Machine-learning estimates, not calculations

Crystal; Theory; Remark; Result
film of lanthanum(001) on Ti-terminated lead titanate (100); ML-estimated r²SCAN+rVV10; this method failed a lab check: a work of adhesion's change between two substrates; interface separation energy 2.71 J/m^2
CoSn(10-10) (P6/mmm) on top of boron nitride (0001) (P63/mmc); ML-estimated r²SCAN+rVV10; this method failed a lab check: work of separation; work of separation per unit area 0.46 J/m^2
Pm-3m TmTl(110) on Pm-3m ThRh3(100); ML-estimated r²SCAN+rVV10; -; work of separation per unit area 3.86 J/m^2
BaMoO3(111) (Pm-3m) on top of hafnium dihydride (101) (I4/mmm); ML-estimated r²SCAN+rVV10; -; work of separation per unit area 2.16 J/m^2
Fm-3m ThGe(100) on Fm-3m SnF3(100); ML-estimated r²SCAN+rVV10; this method failed a lab check: work of separation; work of separation per unit area 1.72 J/m^2
tantalum disulfide (0001) (P63/mmc) on top of vanadium(111) (Im-3m); ML-estimated r²SCAN+rVV10; -; work of separation per unit area 3.27 J/m^2
Co2MnGa(100) (Fm-3m) on top of tantalum(V) nitride (001) (Cmcm); ML-estimated r²SCAN+rVV10; this method failed a lab check: work of separation; work of separation per unit area 2.85 J/m^2
molybdenum ditelluride (001) (P21/m) on top of rhodium(111) (Fm-3m); ML-estimated r²SCAN+rVV10; -; work of separation per unit area 1.76 J/m^2
dititanium oxide (10-10) (P-3m1) on top of silica(100) (I-42d); ML-estimated r²SCAN+rVV10; this method failed a lab check: work of separation; work of separation per unit area 3.19 J/m^2
lanthanum hexaboride (111) (Pm-3m) on top of ThIr5(0001) (P6/mmm); ML-estimated r²SCAN+rVV10; -; work of separation per unit area 3.71 J/m^2
nickel monoaluminide (110) (Pm-3m) on top of thallium(10-10) (P63/mmc); ML-estimated r²SCAN+rVV10; -; work of separation per unit area 1.39 J/m^2
iron platinum (101) (P4/mmm) on top of titanium trialuminide (101) (I4/mmm); ML-estimated r²SCAN+rVV10; -; work of separation per unit area 3.87 J/m^2